# Output of a DFT surrogate

ML-DFT (r2SCAN) run on N₂Ni₃Si (P6₃/mmc, #194) finished: ratio of bulk modulus to shear modulus = 2.55
ML-DFT (r2SCAN) run on La₅Zn₂Al (I4/mcm, #140) finished: ratio of bulk modulus to shear modulus = 2.56
ML-DFT (r2SCAN) run on Ho₅Cu₂In₄ (Pbam, #55) finished: ratio of bulk modulus to shear modulus = 1.83
ML-DFT (r2SCAN) run on Y₃InGa (Fmmm, #69) finished: ratio of bulk modulus to shear modulus = 1.74
ML-DFT (r2SCAN) run on Sr₂TiZrAs₄ (I4/mmm, #139) finished: ratio of bulk modulus to shear modulus = 1.70
ML-r2SCAN+rVV10 run on CrB₁₁S₁₂O₅₄ (P1, #1) finished: ratio of bulk modulus to shear modulus = 1.250
ML-DFT (r2SCAN) run on MgPd₂Si₂ (I4/mmm, #139) finished: ratio of bulk modulus to shear modulus = 4.78
ML-r2SCAN+rVV10 run on La₂CaS₄ (P4/mnc, #128) finished: ratio of bulk modulus to shear modulus = 2.19
ML-DFT (r2SCAN) run on TiMoN₂ (P4/mmm, #123) finished: ratio of bulk modulus to shear modulus = 2.27
ML-r2SCAN+rVV10 run on ZrTeSeBi (P2₁/m, #11) finished: ratio of bulk modulus to shear modulus = 2.17
ML-DFT (r2SCAN) run on Hf₅ZrTi₃NbAu₆ (Pmm2, #25) finished: ratio of bulk modulus to shear modulus = 2.66
ML-DFT (r2SCAN) run on BaSiGe (P-1) finished: ratio of bulk modulus to shear modulus = 1.63